Neural-network predictions (not calculations)

amorphous SiO2/HfO2 with an oxide layer of 75% P and 25% Tm; ML-r²SCAN (remark: a learned potential made the glass; this method failed a lab check; the HfO2 is largely crystalline); threshold voltage shift ΔVth -0.380 V
NbB5O10 (space group P21/c), (010) surface plane, from the bulk band edges; ML-r2SCAN+U; VBM depth below vacuum 8.46 eV